Estimates from a network trained on simulations

* cubic Lu$_2$Ti$_2$O$_7$(100)/SiO$_2$(001) [I-42d] heterointerface: ML-r2SCAN+rVV10 with HSE06 band edges valence band discontinuity ΔE$_v$ (positive if higher in Lu$_2$Ti$_2$O$_7$) 1.17 eV
* amorphous Ta$_2$O$_5$-Y$_2$O$_3$-BaO (30.6 mol% Y$_2$O$_3$ and 14.8 mol% BaO, balance Ta$_2$O$_5$): ML-r2SCAN with HSE06's shift (remark: a learned potential made the glass; this method failed a lab check) predicted optical band gap (Tauc) 4.94 eV
* Li$_4$TbScB$_2$S$_8$ (Cm): ML-DFT (r2SCAN) (remark: without LO-TO splitting) highest optical phonon frequency at Γ 810 cm-1
* W(110) on RuO2(100) (rutile structure): ML-r2SCAN+rVV10 (remark: this method failed a lab check) work of separation 4.52 J/m^2
* Ni(111) on HfSi(210) (FeB structure): ML-r2SCAN+rVV10 (remark: this method failed a lab check) work of separation 3.98 J/m^2
* BaTa$_7$Fe$_7$TeO$_{31}$ (R3m): ML-HSE06, on the structure from r2SCANh electronic contribution to the relative permittivity at the HSE06 level 5.13
* LaCo$_2$Ni$_3$ (Cmmm): ML-r2SCAN, quasi-harmonic to first order r2SCAN-calculated average linear thermal expansivity at room temperature 12.9 ppm/K
* amorphous BaO-Ta$_2$O$_5$-ZrO$_2$ (35.7 mol% ZrO$_2$ and 19 mol% Ta$_2$O$_5$, balance BaO): ML-r2SCAN+rVV10 (remark: a learned potential made the glass) mass density 6.15 g/cm^3